Rough figures, taken from calculations and perturbed at random

formula & symmetry & system & functional & remark & result \\
\hline
bixbyite In2O3 & - & nearest-neighbor pair of a H atom at an interstitial site and a vacancy on the In site & approximate HSE06 & - & binding energy of the complex formed via v_In(-3) + H_i(+1) → v_In–H_i(-2) 2.53 eV \\
InGaZnO4 & P2/m & nearest-neighbor pair of a nitrogen atom occupying an oxygen site and substitutional lithium on the zinc sublattice, an ordered alloy & approximate HSE06 & - & ε(+3/-1) above the valence band maximum 1.65 eV \\
4H-SiC & - & interstitial N next to interstitial O & approximate HSE06 & N_i–O_i can rearrange into a lower defect; N_i can rearrange into a lower defect & binding energy of the pair in charge state -1 1.85 eV \\
diamond cubic Si & - & vacant silicon site beside an arsenic atom occupying a silicon site & approximate HSE06 & - & binding energy (positive if they attract) (Fermi level at the valence band's top) 0.47 eV \\